Properties predicted by machine learning:

We ran ML-r2SCAN on Sc26TiAl4InSn3 (space group Cmcm) and found that its worst-axis ρ0λ is 55 ×10⁻¹⁶ Ω m².

We ran ML-r2SCAN on SrNiSn3 (space group I4mm) and found that its average phonon frequency is 117 cm-1.

We ran ML-r2SCAN on Rb2LiCuSO (space group P21) and found that its energy separation between the two highest valence bands is 0.007 eV.

When interstitial H in BaNaSeF (space group P4/nmm) (in the growth that favours it most) is calculated with ML-r²SCAN with HSE06 band edges (remark: further charges may be stable), the formation energy in the -1 charge state with the Fermi level at the valence band maximum is 4.15 eV.

We ran ML-r2SCAN on BiSrPb (space group Pnma) and found that its F_vib including zero-point energy at 298 K is -88 meV atom⁻¹.

When Rb2TlCa2F7 (space group I4/mmm) is calculated with ML-r²SCAN shifted to the HSE06 gap, the refractive index along the c axis at 589 nm is 1.56.

We ran ML-r2SCAN on PdIr4Cu4 (space group I4/mmm) and found that its product of resistivity and electron mean free path along the most favourable axis is 8.8 ×10⁻¹⁶ Ω m².

We ran ML-r2SCAN on Y7Al2SnHS15 (space group P3) and found that its ionic dielectric constant is 10.3.

When I2OF4 (space group C2/c) is calculated with ML-r2SCAN, the averaged LO-phonon energy ELO is 38.3 meV.

When CsRbSiTeO2 (space group C2/m) is calculated with ML-r²SCAN with spin–orbit coupling, the band gap Eg including spin-orbit coupling (r2SCAN) is 3.08 eV.

We ran ML-r²SCAN+rVV10 on ZnBeSe2 (space group Pca21) and found that its F_vib including zero-point energy at 100 K is 40.4 meV atom⁻¹.

When In5Au2Sn (space group I4/mmm) is calculated with ML-r2SCAN, the imaginary dielectric function ε2 (interband only) at 1.25 eV is 46.4.

We ran ML-r²SCAN+rVV10 on KAg2Te2 (space group P21/m) and found that its net magnetization is 0.000 μB/atom.

When La6Al2SiS14 (space group P3) is calculated with ML-r2SCAN, the stiffness coefficient c11 is 109 GPa.

We ran ML-r2SCAN on SrCaCuGe3 (space group Fmmm) and found that its Poisson's ratio is 0.208.

When Ta22Tc2Ge48Pd3C2 (space group P63mc) is calculated with ML-r2SCAN, the imaginary dielectric function ε2 (interband only) at 1.25 eV is 29.3.